Calculated results with some random noise added

monoclinic HfO2, Ba_Hf-F_i complex / approximate HSE06 (remark: Ba_Hf–F_i can rearrange into a lower defect; the host may rearrange around Ba_Hf(0); the host may rearrange around F_i(0); F_i can rearrange into a lower defect) / binding energy, neutral complex from neutral partners: 1.22 eV
θ-Al2O3, Si(Al) diffusing via V(Al) in charge state -2 / approximate r2SCAN / migration barrier (along [0 1 0]): 3.44 eV